Learned estimates of DFT results for materials that may not exist (not calculations).

HfTeO4 (C2/c), (010) surface by ML-DFT (r2SCAN) => ionization potential (IP) 6.20 eV
C5H10N2O6(20-1) surface (P21) by ML-r2SCAN+rVV10 => ionization potential (IP) 6.22 eV
NiSi2 (110) contact to single-layer GaSe by ML-r2SCAN+rVV10 with HSE06 band edges (remark: this method failed a lab check) => barrier height Φ_Bn 1.31 eV
Gd3Ti3Tl2AgO12 (P-1) by ML-hybrid DFT (HSE06) => estimated bandgap energy 3.03 eV
β-In0.5Ga1.5O3/β-Al1.25In0.25Ga0.5O3 interface (substrate: β-Al0.25Ga1.75O3(001)) by an ML model of a dielectric-dependent hybrid + spin-orbit coupling (remark: this method failed a lab check) => valence-band offset (β-In0.5Ga1.5O3 minus β-Al1.25In0.25Ga0.5O3) 0.38 eV
Re (0001) contact to single-layer SnSe by ML-r2SCAN+rVV10 with HSE06 band edges (remark: this method failed a lab check) => barrier height Φ_Bn 0.73 eV
BaAu2S4 (Fd-3m), (733) surface by ML-DFT (r2SCAN) => surface energy 0.34 J m-2
CaAuScS3 (Cmcm), Zr(Sc) by ML-r2SCAN+rVV10 with HSE06 band edges (remark: further charges may be stable) => E(0/+) - E_VBM 1.59 eV